1. a-SiO2/(W,Sm)Ox/a-HfO2 (W:Sm = 50:50 in the interlayer): ML-r²SCAN (remark: a learned potential made the glass; this method failed a lab check; the HfO2 is largely crystalline) threshold shift -0.287 V